Estimated by a model fitted to DFT

- α-quartz SiO2, Re_Si-K_i pair: estimated DFT-HSE06 (remark: shallow levels aren't counted) transition level above valence band (+3/+2) 1.31 eV
- theta-Al2O3, Be_Al-Zn_Al pair: ML-estimated DFT-HSE06 (remark: shallow levels aren't counted) transition level above valence band (+1/0) 0.42 eV
- ZrHfO4 [Pc], In_Hf-Vac_Hf pair, ordered alloy: estimated DFT-HSE06 (remark: shallow levels aren't counted) transition level above valence band (0/-1) 1.06 eV
- 4H-SiC, Se at the C position neighboring vanadium at the Si position: surrogate DFT-HSE06 (remark: shallow levels aren't counted) transition level above valence band (+1/0) 2.77 eV